Rough figures, taken from calculations and perturbed at random.

Modelling Sr replacing Zr in monoclinic O2Zr (P2_1/c, no. 14) with approximate HSE, one finds that the metastable charge-state transition level (-1/-2) under the CBM is about 4.76 eV.
The metastable charge-state transition level (+3/+2) under the CBM obtained with approximate HSE for Sn replacing Ga neighboring C replacing O in β-Ga2O3 is about 2.17 eV.
The approximate HSE functional places the metastable charge-state transition level (-3/-4) under the CBM for a Sr vacancy neighboring Mg replacing Ti in antiferrodistortive O3SrTi (remark: sensitive to the host's soft mode; the perfect host can distort, which the reference lacks; Mg_Ti–v_Sr(-4) may not be converged) at 2.57 eV.
Density functional theory with approximate HSE puts the metastable charge-state transition level (+2/+1) under the CBM for N replacing O neighboring Li replacing Zn in indium gallium zinc oxide (InGaZnO4) (P2/m, no. 10, ordered arrangement of the alloy atoms) at about 2.63 eV.
For Ge on Si's site next to a vacancy of N in beta-Si3N4 (P63/m), the metastable charge-state transition level (+3/+2) under the CBM at the approximate HSE level of theory is about 5.4 eV.
Within the approximate HSE approximation, the metastable charge-state transition level (-2/-3) under the CBM for Hf replacing Al neighboring C replacing O in α-Al2O3 (R-3c, no. 167) (remark: C_O–Hf_Al(-3) has rearranged away from the named sites; the host may rearrange around C_O–Hf_Al(-3)) takes the value about 0.60 eV.
The metastable charge-state transition level (+1/0) under the CBM for Se replacing As neighboring O replacing As in zinc-blende AsGa (remark: the host may rearrange around O_As–Se_As(0)), according to approximate HSE, is 1.3 eV.
The approximate HSE functional places the metastable charge-state transition level (+7/+6) under the CBM for N replacing O in hafnium zirconium oxide (HfZrO4) (Pc, no. 7, ordered arrangement of the alloy atoms) (remark: the host may rearrange around N_O(+7); N_O(+7) may not be converged) at about 5.02 eV.
For reference, the approximate HSE metastable charge-state transition level (-1/-2) under the CBM for Hf on La's site next to Si on La's site in hexagonal La2O3 (P-3m1) (remark: Hf_La–Si_La(-2) has rearranged away from the named sites; the host may rearrange around Hf_La–Si_La(-2)) is -0.06 eV.
We report the approximate HSE metastable charge-state transition level (0/-1) under the CBM for Sr on Hf's site next to interstitial H in HfZrO4 (Pc, an ordered alloy) as about 5.0 eV.
Our approximate HSE estimate of the metastable charge-state transition level (+3/+2) under the CBM for C replacing O neighboring As replacing Si in quartz (O2Si) (P3_221, no. 154) (remark: As_Si–C_O can rearrange into a lower defect; the host may rearrange around As_Si–C_O(+2)) is 7.3 eV.
